Estimates, from a fitted model

For each compound: ML-estimated thermal conductivity λ [W/(m K)]; ML-estimated volume per atom [Å³/atom]; ML-estimated formation enthalpy [eV/atom]
ZrCuS2 is 2.0, 18.48, -1.3
N1 Nd3 O1 Se2 is 2.2, 22.3, -2.5
Na1 S8 Sc4 Y1 is 2.3, 21.4, -2.1
Ag1 Al1 Ge2 S6 is 0.9, 22.0, -0.66
Cr1 Ge1 Se3 is 2.8, 22.2, -0.54
Cu3NbS3.3Se0.7 is 2.9, 20.6, -0.69
Na2TiO3 is 2.9, 13.04, -2.7
Al1 Ca3 Sb3 is 1.5, 29.6, -0.9